Estimated by a model fitted to DFT

We ran surrogate hybrid DFT (HSE06) on the chlorine-iron pair (ClS–FeMo) in 2H-MoS2 in P63/mmc, no. 194 (remark: shallow levels aren't counted) and found that its (+1/0) CTL above the VBM is 0.86 eV.